These calculated values have been blurred a little, so none is exact.

Applied to the (La_Hf + Ti_Hf) complex in ordered Hf0.5Zr0.5O2 (Pc, an ordered alloy), approximate HSE06 hybrid DFT gives the binding energy (positive if they attract) (between neutral defects) as -0.31 eV.
Our approximate HSE06 hybrid DFT estimate of the binding energy (positive if they attract) (between neutral defects) for the (Mg_Ga + O_N) complex in hexagonal GaN is 3.79 eV.
For the (Al_Zn + F_O) complex in ZnGaInO4 (P2/m, an ordered alloy), approximate HSE06 hybrid DFT gives the binding energy (positive if they attract) (between neutral defects) as 0.1 eV.
Here the binding energy (positive if they attract) (between neutral defects) for Si on Ge's site next to a vacancy of O in rutile GeO2 (P42/mnm) is given by approximate HSE06 hybrid DFT as about -0.27 eV.
We report the approximate HSE06 hybrid DFT binding energy (positive if they attract) (between neutral defects) for the (C_O + Zr_Ga) complex in β-Ga2O3 as about 0.30 eV.
Note on Hf on Al's site next to a vacancy of O in rhombohedral LaAlO3 (R-3c): binding energy (positive if they attract) (between neutral defects) with approximate HSE06 hybrid DFT is about 0.47 eV.
Approximate HSE06 hybrid DFT | the (Ga_Sn + Ta_Sn) complex in rutile SnO2 (P42/mnm) | binding energy (positive if they attract) (between neutral defects) | 2.81 eV
For the (Al_C + As_C) complex in C (Fd-3m), the binding energy (positive if they attract) (between neutral defects) expected from approximate HSE06 hybrid DFT is about 4.16 eV.
For the (C_O + Sr_Hf) complex in o-HfO2 (Pca21), the binding energy (positive if they attract) (between neutral defects) expected from approximate HSE06 hybrid DFT is 5.56 eV.
Note on the (F_O + H_i) complex in monoclinic ZrO2: binding energy (positive if they attract) (between neutral defects) with approximate HSE06 hybrid DFT is 2.06 eV.
